* Mg₂Ni₄CoSb (space group Cm, No. 8): ML-r²SCAN, quasi-harmonic to first order mean linear thermal expansion at 300 K by r2SCAN 15.1 10⁻⁶/K
* PoO₂ (space group C222₁, No. 20), N_O center: ML-r²SCAN with HSE06 band edges (remark: further charges may be stable) transition level above valence band (+1/0) 0.97 eV
* amorphous Al2O3 on SiGe: ML-r²SCAN with hybrid band edges, after melting in r²SCAN (remark: this method failed a lab check) electron barrier 2.07 eV
* NiPd on amorphous SiO2: ML-DFT-r2SCAN (remark: a learned potential made the glass) unrelaxed work of separation 0.53 J/m²
* Mg₃AgAu₁₂ (space group P4/mmm, No. 123): ML-DFT-r2SCAN formation energy -0.30 eV/atom
* Ni₂Ge/diamond(111) stack: ML-DFT-r2SCAN interface energy 3.43 J/m²
* Y₈CuNiO₁₄ (space group C2/m, No. 12): ML-DFT-r2SCAN hole mass 7.5 m_e
* Cd₃Cr₂ZrO₉ (space group C2, No. 5): ML-r²SCAN+U (remark: without LO-TO splitting) highest zone-center phonon 746 cm-1
* Mg₃Pd(P₂O₇)₂ (space group P1, No. 1): ML-r²SCAN+rVV10 shear modulus 51 GPa
* CuGa₂AsSe₂ (space group Cmc2₁, No. 36): ML-DFT-r2SCAN electron effective mass 0.073 m_e
* LaAgAu2 (space group Pmmn), Au and La on each other's sites, charge: 0: ML-DFT-r2SCAN energy to exchange two nearby atoms 2.23 eV
* melt-quenched amorphous Zn₃₈.₉Zr₇.₄O₅₃.₇: ML-r²SCAN+rVV10 (remark: a learned potential made the glass) density 5.53 g/cm³
* film of cubic Li(111) on rhombohedral Bi₂Te₂S(0001), lattice match 2: ML-r²SCAN+rVV10 (remark: this method failed a lab check) work of separation 1.22 J/m²
* MoGaGe (space group P3₂12, No. 153), (10-10) surface plane: ML-DFT-r2SCAN adsorption energy of O by r2SCAN -0.75 eV
* melt-quenched amorphous Si–Sr–Mg–O–N (28.2 at.% Si, 7.8 at.% Sr, 4.9 at.% Mg, 39.7 at.% O and 19.5 at.% N): ML-DFT-HSE06 (remark: a learned potential made the glass) estimated gap with tail states 4.33 eV
* Te₂H₃SeN₃O₃ (space group Pm, No. 6): ML-DFT-HSE06 estimated band gap 2.98 eV
* MgCu₃O₄ (space group R3m, No. 160), (11-20) surface plane: ML-DFT-r2SCAN surface energy 1.15 J/m2
* melt-quenched amorphous B₁₇.₂Si₉.₇La₇.₁Ti₃.₄O₆₂.₆: ML-r²SCAN with HSE06's shift (remark: a learned potential made the glass; this method failed a lab check) estimated Tauc gap 4.69 eV
* BeSnAs2 (space group I-42d), interstitial Sn: ML-DFT-HSE06 (remark: further charges may be stable) transition level above valence band (0/-1) 1.21 eV
* K₂MgF₄ (space group Pbam, No. 55): ML-DFT-r2SCAN shear modulus 25.2 GPa
* monolayer TiS3 on Nb2CS2: ML-r²SCAN+rVV10 unrelaxed work of separation 0.31 J/m²
* CaMg₂Ag (space group Cmcm, No. 63): ML-DFT-HSE06 estimated band gap 0.00 eV
* film of cubic RbF(100) on orthorhombic BaCu₄S₃(010): ML-r²SCAN+rVV10 (remark: this method failed a lab check) work of separation 0.53 J/m²
* melt-quenched amorphous AsPSe (atomic ratio As:P:Se = 18:56:26): ML-r²SCAN+rVV10 (remark: a learned potential made the glass) formation energy 0.05 eV/atom
* TaRh₃/diamond(110) stack: ML-DFT-r2SCAN interface energy 4.39 J/m²
* MoOTe₇Mn₅ (space group Pcca, No. 54): ML-r²SCAN+rVV10 shear modulus 16.6 GPa
* FeAs4 (space group P21/c): ML-DFT-HSE06 electronic permittivity 16.8
* largely disordered Pb₃Zr/a-HfSiO₄, with 7 interfacial O atoms per nm²: ML-DFT-r2SCAN (remark: a learned potential made the glass; this method failed a lab check) effective work function 4.65 eV
* Ca5TiV5MoO23 (space group I-4): ML-DFT-r2SCAN electronic permittivity by r2SCAN 4.15
* interface of BaTiO3 with BiAl0.25Sc0.75O3, pseudomorphic on KTaO3(001): an ML model of a dielectric-dependent hybrid + spin-orbit coupling (remark: this method failed a lab check) hole barrier from the first layer into the second -0.68 eV
* NaNdScTaO₆ (space group Pc, No. 7): ML-DFT (LDA) shear modulus 88 GPa
* NaPaS₃ (space group Pmmm, No. 47): ML-DFT-HSE06 estimated band gap 2.12 eV